compound	symmetry	system	method	remark	result
thallic sulfide (001) surface	C2/c, No. 15	-	ML-r2SCAN+rVV10	-	surface energy γ 0.30 J/m2
amorphous Si79La21 oxide	-	-	ML-r2SCAN	a learned potential made the glass	predicted energy gap including band tails 4.53 eV
Bi2CrO6	C2/c, No. 15	-	ML-HSE06	-	static dielectric constant κ 36.0
dolomite-type MgSn(BO3)2	-	C substitutional on O	ML-HSE06	further charges may be stable	trap level Et − Ev (0/1-) 3.81 eV
FeP6Ir2Rh	I-4, No. 82	-	ML-r2SCAN	-	ωp 2.20 eV
cubic GaAs(110) on top of cubic Sn(100), fit 2	-	-	ML-r2SCAN+rVV10	this method failed a lab check	work of separation W_sep 0.78 J/m2
RbW2O6	Cmcm, No. 63	-	ML-HSEsol	-	predicted bandgap 0.00 eV
La2CuCoO6 (10-10) surface	R-3, No. 148	-	ML-r2SCAN+U	-	surface energy γ 1.54 J/m2
X1-La2SiO5(10-1) on top of chalcopyrite ZnSnSb2(100)	-	-	ML-r2SCAN+rVV10	this method failed a lab check	work of separation W_sep 0.54 J/m2
CaLaY4	C2/m	(11-1) surface	ML-PBEsol	-	surface energy γ 0.87 J/m2
CaYGaO4	Pnma, No. 62	-	ML-r2SCAN	-	κL (avg., isotopically pure, 300 K, r2SCAN-BTE) 9.9 W m-1 K-1
ZnGa6Sn	Pmn21	-	ML-r2SCAN	-	bulk modulus B0 58 GPa
amorphous Zr0.64Y0.18Hf0.13Ti0.05O1.91	-	-	ML-r2SCAN	a learned potential made the glass	zero-frequency dielectric constant 22.6
fcc Cu(100) on top of orthorhombic La4O4Se3(110)	-	-	ML-r2SCAN+rVV10	this method failed a lab check	work of separation W_sep 1.32 J/m2
glassy (HfO2)0.551(SiO2)0.326(Nb2O5)0.124	-	-	ML-r2SCAN+rVV10	a learned potential made the glass	density (d) 5.98 g/cm^3
SnZrGa2 (311) surface	P4/mmm, No. 123	-	ML-r2SCAN	-	workfunction 4.09 eV
NbZn8P3N12	P63/mmc	at 300 K	ML-r2SCAN	-	isotopically pure κph 12.3 W m-1 K-1
glassy (SnO2)0.969(Nb2O5)0.031	-	-	ML-r2SCAN	a learned potential made the glass	zero-frequency dielectric constant 15.1
rhenium	P63/mmc, No. 194	dilute Cu impurity	ML-r2SCAN	-	heat of solution with respect to the pure elemental solute 0.74 eV
strontium hafnate (101) surface	Imma, No. 74	-	ML-r2SCAN	-	surface energy γ 1.44 J/m2
tetraarsenic triselenide	Pnma, No. 62	interstitial Al	an ML model of the study of a defect (r2SCAN+rVV10, against HSE06's band edges)	further charges may be stable	ΔHf of the defect at EF = E_VBM + Eg/2 in its most favorable growth limit 2.75 eV
Mg8Ag	I4/mmm	Mg and Ag on each other's sites, charge: 0	ML-r2SCAN	-	swap energy ΔE_swap for two nearby atoms 0.17 eV
In0.75Ga0.25P–Al0.0625Ga0.9375As0.875Sb0.125 heterointerface, pseudomorphic on InP(110)	-	-	ML-HSE06 + SOC	this method failed a lab check	band offset VBM(In0.75Ga0.25P) − VBM(Al0.0625Ga0.9375As0.875Sb0.125) -0.57 eV
amorphous Se55Zr45 oxynitride with 5% N	-	-	ML-r2SCAN with HSE06's shift	a learned potential made the glass; this method failed a lab check	predicted optical band gap Eg from the Tauc plot 4.34 eV